ML-DFT-r2SCAN gives La6MnSn2S14 (lanthanum manganese tin sulfide) [#143] a valence-band separation E_v1 − E_v2 within the VBM spin channel of 0.007 eV.
ML-r2SCAN+U+rVV10 predicts that Rb2MoBr5I [Fmm2] has a valence-band separation E_v1 − E_v2 within the VBM spin channel of 0.018 eV.
ML-r2SCAN+rVV10 gives CrSnO3 (chromium tin oxide) [#148] a valence-band separation E_v1 − E_v2 within the VBM spin channel of 0.429 eV.
ML-r2SCAN+U predicts that Bi2MnO4 (bismuth manganese oxide) [#130] has a valence-band separation E_v1 − E_v2 within the VBM spin channel of 0.002 eV.
ML-r2SCAN+rVV10 predicts that PuLiH2Cl8 [#2] has a valence-band separation E_v1 − E_v2 within the VBM spin channel of 0.066 eV.
ML-DFT-r2SCAN gives Ba2BiOsO6 [C2/m] a valence-band separation E_v1 − E_v2 within the VBM spin channel of 0.135 eV.
ML-r2SCAN+rVV10 predicts that NiB12H12 [C2/c] has a valence-band separation E_v1 − E_v2 within the VBM spin channel of 0.019 eV.
ML-r2SCAN+U gives ScInNpO6 (scandium indium neptunium oxide) [#163] a valence-band separation E_v1 − E_v2 within the VBM spin channel of 0.000 eV.
ML-r2SCAN+U gives Sr6MgMo3O14 (strontium magnesium molybdenum oxide) [#1] a valence-band separation E_v1 − E_v2 within the VBM spin channel of 0.031 eV.
ML-r2SCAN+U predicts that MnCr2VO6 (manganese chromium vanadium oxide) [#1] has a valence-band separation E_v1 − E_v2 within the VBM spin channel of 0.454 eV.
ML-r2SCAN+U predicts that Sr3Lu2MoS9 (strontium lutetium molybdenum sulfide) [#12] has a valence-band separation E_v1 − E_v2 within the VBM spin channel of 0.076 eV.
ML-r2SCAN+U predicts that NaCoW2O8 [#12] has a valence-band separation E_v1 − E_v2 within the VBM spin channel of 0.084 eV.
ML-r2SCAN+rVV10 predicts that Ag2PuCl8 (silver plutonium chloride) [#12] has a valence-band separation E_v1 − E_v2 within the VBM spin channel of 0.084 eV.
ML-r2SCAN+U gives CrCoWO6 (chromium cobalt tungsten oxide) [#15] a valence-band separation E_v1 − E_v2 within the VBM spin channel of 0.015 eV.
ML-r2SCAN+rVV10 predicts that CuBaCl4 (copper barium chloride) [#14] has a valence-band separation E_v1 − E_v2 within the VBM spin channel of 0.002 eV.
ML-r2SCAN+U+rVV10 gives CrTlGeF6 [#149] a valence-band separation E_v1 − E_v2 within the VBM spin channel of 0.580 eV.
ML-r2SCAN+U+rVV10 gives MnAl2Cl8 [C2/c] a valence-band separation E_v1 − E_v2 within the VBM spin channel of 0.001 eV.
ML-r2SCAN+U gives orthorhombic CrGdO3 a valence-band separation E_v1 − E_v2 within the VBM spin channel of 0.000 eV.
ML-r2SCAN+U gives GaMo2VO6 (gallium molybdenum vanadium oxide) [#146] a valence-band separation E_v1 − E_v2 within the VBM spin channel of 0.014 eV.
ML-DFT-r2SCAN gives Li2CuGaF6 (lithium copper gallium fluoride) [#58] a valence-band separation E_v1 − E_v2 within the VBM spin channel of 0.000 eV.
ML-r2SCAN+rVV10 predicts that C12H16MnN2O6 [C2/c] has a valence-band separation E_v1 − E_v2 within the VBM spin channel of 0.016 eV.
ML-r2SCAN+U gives Sr3Ta2OsO9 (strontium tantalum osmium oxide) [#164] a valence-band separation E_v1 − E_v2 within the VBM spin channel of 0.023 eV.
ML-DFT-r2SCAN predicts that SnCo2Gd3Te7Br [#15] has a valence-band separation E_v1 − E_v2 within the VBM spin channel of 0.084 eV.
ML-r2SCAN+U+rVV10 predicts that MnSr2I6 (manganese strontium iodide) [#12] has a valence-band separation E_v1 − E_v2 within the VBM spin channel of 0.038 eV.